Compound & Symmetry & System & Theory & Remark & Result \\
\hline
Nd2TeO2 & P-3m1 & (10-10) slab, from the bulk band edges & ML-r2SCAN+rVV10 & 4f levels left out & E_vac − E_VBM 4.95 eV \\
c-BN(001)–HfZn2 interface & - & - & ML-r2SCAN with HSE06 band edges & this method failed a lab check & barrier height Φ_Bn 3.10 eV \\
Li3Sm3In4Bi4Se16 & P21/m & - & ML-DD-r2SCANH & 4f levels left out & estimated electronic band gap 0.84 eV \\
ScSb5O14 & P-1 & - & ML-r2SCAN & - & effective mass of electrons 0.33 m_e \\
ML SnS in contact with Cu3Au(111) & - & - & ML-r2SCAN+rVV10 with HSE06 band edges & this method failed a lab check & barrier height Φ_Bn 1.00 eV \\
Ti2BSi & Ama2 & - & ML-PBEsol & - & shear modulus of elasticity 139 GPa \\
GeSiS3 & C2221 & - & ML-r2SCAN & - & bulk modulus 17.7 GPa \\
bilayer of I2PO5(OH) & - & - & ML-r2SCAN+rVV10 & this method failed a lab check & energy per unit area required to separate the layers 0.306 J m-2 \\
bilayer Ta2PdTe6 & - & - & ML-r2SCAN+rVV10 & this method failed a lab check & energy per unit area required to separate the layers 0.352 J m-2 \\
Ag2SiTe2S & Cmc21 & - & ML-HSE06 with spin-orbit coupling where it matters, over all directions & - & effective mass of electrons 0.200 m_e \\
Hf3Mn4Ge4 & Immm & - & ML-r2SCAN & - & shear modulus of elasticity 78 GPa \\
In0.375Ga0.625As/In0.25Al0.75As on InP(001) & - & - & ML-HSE06 + SOC & this method failed a lab check & CBM of In0.25Al0.75As relative to In0.375Ga0.625As 0.80 eV \\
MnHf2O5 & Pnma & - & ML-HSE06 & - & estimated electronic band gap 3.83 eV \\
Rh(111) on PbWO4(001) (scheelite structure) & - & - & ML-r2SCAN+rVV10 & this method failed a lab check & reversible work per unit area to separate the interface into two free surfaces 0.98 J m-2 \\
NbSbO4 & Cc & - & ML-r2SCAN & - & high-frequency dielectric constant ε_∞ 5.49 \\
melt-quenched amorphous Ge18S9Te73 & - & - & ML-r2SCAN with HSE06's shift & a learned potential made the glass; this method failed a lab check & estimated Tauc band gap 0.66 eV \\
CsSrReH9 & Pnma & - & ML-r2SCAN & - & plasma frequency 0.99 eV \\
C24H22Cl6N6O4Zn & C2 & - & ML-r2SCAN+rVV10 & - & effective mass of electrons 8.0 m_e \\
melt-quenched amorphous Si0.7Sr0.19Sc0.11OxNy (N/(N+O) = 0.34) & - & - & ML-r2SCAN & a learned potential made the glass & formation energy per atom -2.41 eV/atom \\
CaMg5P4 & P-3m1 & (10-12) surface, from the bulk band edges & ML-HSE06 & - & E_vac − E_VBM 4.26 eV \\
Ag2ReCl6 & P-31m & - & ML-HSEsol & - & high-frequency dielectric constant ε_∞ 4.04 \\
C16H17AlBrNS & P-1 & - & ML-r2SCAN+rVV10 & - & bulk modulus 10.6 GPa \\
SiSb3Se6 & R3 & (01-15) surface & ML-r2SCAN+rVV10 & - & surface energy 0.19 J m-2 \\
Mg9Zn2HBrO11 & I41/a & - & ML-r2SCAN & - & ion-clamped dielectric constant (r²SCAN) 3.26 \\